the InGaSb (25% In)–InAlP (62.5% In) heterointerface, coherently strained to (001)-oriented InAs was studied in ML-HSE06+SOC (remark: this method failed a lab check), where its conduction band offset E_c(In0.625Al0.375P) − E_c(In0.25Ga0.75Sb) equals 0.02 eV.
Within ML-HSE06+SOC, In0.1875Al0.0625Ga0.75Sb/In0.5Al0.5As0.4375Sb0.5625 on InAs(001) (remark: this method failed a lab check) is found to have a conduction band offset E_c(In0.5Al0.5As0.4375Sb0.5625) − E_c(In0.1875Al0.0625Ga0.75Sb) of 0.01 eV.
Within ML-HSE06+SOC, the SiGe (12.5% Ge)–InAlP (50% In) heterointerface, coherently strained to (001)-oriented Si (remark: this method failed a lab check) is found to have a conduction band offset E_c(In0.5Al0.5P) − E_c(Si0.875Ge0.125) of 0.20 eV.
Within ML-HSE06+SOC, the InAlAs (75% In)–In0.9375Ga0.0625As0.5P0.5 heterointerface, coherently strained to (001)-oriented InP (remark: this method failed a lab check) is found to have a conduction band offset E_c(In0.9375Ga0.0625As0.5P0.5) − E_c(In0.75Al0.25As) of -0.12 eV.
Within ML-HSE06+SOC, the GaAsSb (75% Sb)–In0.4375Al0.3125Ga0.25P heterointerface, coherently strained to (001)-oriented In0.375Ga0.625As (remark: this method failed a lab check) is found to have a conduction band offset E_c(In0.4375Al0.3125Ga0.25P) − E_c(GaAs0.25Sb0.75) of -0.04 eV.
the In0.25Al0.0625Ga0.6875Sb–Al0.875Ga0.125As0.4375Sb0.5625 heterointerface, coherently strained to (001)-oriented InAs was studied in ML-HSE06+SOC (remark: this method failed a lab check), where its conduction band offset E_c(Al0.875Ga0.125As0.4375Sb0.5625) − E_c(In0.25Al0.0625Ga0.6875Sb) equals 0.20 eV.
the Zn0.25Cd0.75S0.5Te0.5–InAsP (62.5% P) heterointerface, coherently strained to (001)-oriented InP was studied in ML-HSE06+SOC (remark: this method failed a lab check), where its conduction band offset E_c(InAs0.375P0.625) − E_c(Zn0.25Cd0.75S0.5Te0.5) equals -0.29 eV.
Within ML-HSE06+SOC, In0.6875Ga0.3125As/InSb on InP(001) (remark: this method failed a lab check) is found to have a conduction band offset E_c(InSb) − E_c(In0.6875Ga0.3125As) of 0.51 eV.
Within ML-HSE06+SOC, the AlGaAs (62.5% Al)–ZnMgS (18.75% Zn) heterointerface, coherently strained to (001)-oriented GaAs0.8125P0.1875 (remark: this method failed a lab check) is found to have a conduction band offset E_c(Zn0.1875Mg0.8125S) − E_c(Al0.625Ga0.375As) of 0.00 eV.
Within ML-HSE06+SOC, GaAs0.25Sb0.75/In0.0625Al0.9375As on Si0.34375Ge0.65625(001) (remark: this method failed a lab check) is found to have a conduction band offset E_c(In0.0625Al0.9375As) − E_c(GaAs0.25Sb0.75) of -0.14 eV.
Within ML-HSE06+SOC, In0.4375Ga0.5625As0.9375P0.0625/GaAs on GaAs(001) (remark: this method failed a lab check) is found to have a conduction band offset E_c(GaAs) − E_c(In0.4375Ga0.5625As0.9375P0.0625) of 0.31 eV.
Within ML-HSE06+SOC, the InP–Al0.875Ga0.125As0.6875Sb0.3125 heterointerface, coherently strained to (001)-oriented GaAs (remark: this method failed a lab check) is found to have a conduction band offset E_c(Al0.875Ga0.125As0.6875Sb0.3125) − E_c(InP) of 0.32 eV.
Within ML-HSE06+SOC, the AlAs–In0.1875Ga0.8125As0.625P0.375 heterointerface, coherently strained to (001)-oriented GaAs (remark: this method failed a lab check) is found to have a conduction band offset E_c(In0.1875Ga0.8125As0.625P0.375) − E_c(AlAs) of -0.08 eV.
Within ML-HSE06+SOC, the InAsSb (25% Sb)–In0.4375Al0.5625As0.5625Sb0.4375 heterointerface, coherently strained to (001)-oriented InP (remark: this method failed a lab check) is found to have a conduction band offset E_c(In0.4375Al0.5625As0.5625Sb0.4375) − E_c(InAs0.75Sb0.25) of 0.92 eV.
the Ge–Al0.4375Ga0.5625As0.125Sb0.875 heterointerface, coherently strained to (001)-oriented Si0.03125Ge0.96875 was studied in ML-HSE06+SOC (remark: this method failed a lab check), where its conduction band offset E_c(Al0.4375Ga0.5625As0.125Sb0.875) − E_c(Ge) equals 0.06 eV.
Within ML-HSE06+SOC, GaAs0.25P0.75/GaAs0.375P0.625 on In0.1875Ga0.8125P(001) (remark: this method failed a lab check) is found to have a conduction band offset E_c(GaAs0.375P0.625) − E_c(GaAs0.25P0.75) of 0.06 eV.